Task: estimate the ML-r2SCAN with HSE06 band edges result for Zr on Sc's site in Sc3InS6 [R3] (in the growth that favours it most) (remark: further charges may be stable).
Answer: formation energy with Fermi level at valence band top (charge 0) 0.71 eV

Q: What does ML-r2SCAN with HSE06 band edges give for C on P's site in ZnGeP2 [I-42d] (in the growth that favours it most) (remark: further charges may be stable)?
A: The formation energy with Fermi level at valence band top (charge 0) is 2.71 eV.

Task: estimate the ML-r2SCAN+rVV10 with HSE06 band edges result for La on Ba's site in Ba2CaBi2 [Cmc21] (in the growth that favours it most) (remark: further charges may be stable).
Answer: formation energy with Fermi level at valence band top (charge 0) 1.00 eV

Q: What does ML-r2SCAN+rVV10 with HSE06 band edges give for a vanadium-site vacancy in VHgCu2Te3As [Cm] (growth conditions giving the lowest defect formation energy) (remark: further charges may be stable)?
A: The formation energy with Fermi level at valence band top (charge 0) is 1.52 eV.